The numbers that follow are not calculations or measurements: all are machine-learned estimates of what the specified method would give. Some random noise has been added.

For reference, the ML-HSE06 interstitial trapping energy for an interstitial Au atom bound to a dopant-vacancy complex of composition TeV in Si (remark: all defects neutral) is 4.6 eV.
For a substitutional Al atom immediately neighbouring Nb substituting for Ge in Ge (Fd-3m), we find the ML-HSE06 pairing energy (isolated neutral defects minus neutral pair, positive if bound) to be 0.4 eV.
The table lists the ML-HSE06 binding energy (neutral pair relative to its separate neutral parts, positive if bound) for Fe at an interstitial site and the Sb_P substitutional defect side by side in GaP as 0.1 eV.
Result for the Cu(001)/rock salt-type ZrC(110) interface after the addition of 4.5 atoms of F per square nanometre (remark: not checked against measurements), ML-r2SCAN level, relaxed work of adhesion: 1.5 J/m2.
Question: For a single N atom replacing Si located at the Si(001)/amorphous Mg0.8Al0.2O1.1 boundary (remark: an idealized interface; a learned potential made the glass), what is the interfacial segregation energy in ML-r2SCAN? Answer: -1.7 eV.
For an extra O atom between lattice sites paired with interstitial Ni at nearest-neighbour distance in HfO2 (Pca21), ML-HSE06 gives the pair binding strength (energy by which the neutral pair lies below its separate neutral constituents) as 2.1 eV.
Next is one Ta atom in an interstitial position at an interface site in the Zr/Si(111) stack (remark: an idealized interface), where ML-r2SCAN puts the best-site segregation energy (interface minus semiconductor interior) at -2.23 eV.
The ML-r2SCAN+rVV10 result for the relaxed separation energy per unit area of the Au(111)/polar orthorhombic hafnia-type ZrO2(110) interface after the addition of Cl at 11.4 atoms per nm² (remark: this method failed a lab check: a work of adhesion's change between two substrates) is 1.15 J/m².
Note that the ML-r2SCAN segregation energy per atom (most stable interface position minus a position inside the semiconductor) for MoSi2 (MoSi2 type) on Ge(001) with a single S interstitial at the interface (remark: an idealized interface) is -2.1 eV.
ML-HSE06 puts the pair binding energy (neutral charge states, negative if unbound) for F on the O sublattice adjacent to an interstitial Pd atom in bixbyite In2O3 at 0.5 eV.
We report the ML-r2SCAN segregation energy (final minus initial energy as the dopant leaves the semiconductor interior for the best interface site) for C at an interstitial site at an interface site in the TiB/Si(110) stack (remark: an idealized interface) as about -3.2 eV.
For the nearest-neighbour configuration of the V_Ti defect and C on the Ti sublattice in anatase TiO2, the ML-HSE06 binding energy (drop in energy from two distant neutral defects to one neutral pair) is 0.7 eV.
For the binding energy (neutral pair relative to its separate neutral parts, positive if bound) of rutile TiO2 containing an interstitial Cr atom and a single O interstitial as nearest neighbours, ML-HSE06 yields about 2.69 eV.
For a substitutional As atom at the interface of Y3Si5 on SiGe(001) (remark: an idealized interface), the segregation energy per dopant atom expected from ML-r2SCAN is -1.25 eV.
For zinc-blende BAs containing a vacancy on the As sublattice and a single Ni interstitial as nearest neighbours, we find the ML-HSE06 neutral complex binding energy to be 4.56 eV.
